Crystal; Space group; Case; Theory; Ionization potential [eV]
NaAg(NO₃)₂; #109; (112) facet; ML-r2SCAN meta-GGA; 6.27
lithium iridium sulfide LiIrS₂; #164; (0001) facet; ML-r2SCAN meta-GGA; 2.67
barium phosphide Ba₅P₈; #12; (131) facet; ML-r2SCAN meta-GGA; 3.47
CuMn(CO₃)₂; #2; (010) facet; ML-r²SCAN+U+rVV10; 6.78
Al₂Ge₃N₄; #194; (101̄3) facet; ML-r2SCAN meta-GGA; 4.76
molybdenum dioxide (MoO₂); #60; (001) facet; ML-r²SCAN+U; 5.58
cesium barium telluride Cs₂BaTe₂; #72; (021) facet; ML-r²SCAN+rVV10; 3.53
mercury zinc sulfide HgZnS₂; #160; (112̄0) facet; ML-r²SCAN+rVV10; 5.96
zirconium tin oxide ZrSnO₄; #13; (111) facet; ML-r2SCAN meta-GGA; 7.17
tin vanadium fluoride SnVF₄; #65; (110) facet; ML-r²SCAN+U+rVV10; 4.34
Li₆O(SO₄)₂; #225; (111) facet; ML-r²SCAN+rVV10; 5.86
Li6Sn2PbS9; Cmc21; (100) surface; ML-r²SCAN+rVV10; 6.17
thallium gadolinium sulfide TlGdS₂; #166; (0001) facet; ML-r²SCAN+rVV10; 4.54
potassium tin selenide K₂SnSe₃; #14; (001) facet; ML-r2SCAN meta-GGA; 5.11
double perovskite Ca₂LaRuO₆; -; (122̄) facet; ML-r2SCAN meta-GGA; 4.71
AgZnInS3; C2221; (310) surface; ML-r2SCAN meta-GGA; 6.06